Compound, Space group, Method, Shear modulus μ [GPa]
Nb4P3, "C2/c, #15", ML-r2SCAN meta-GGA, 97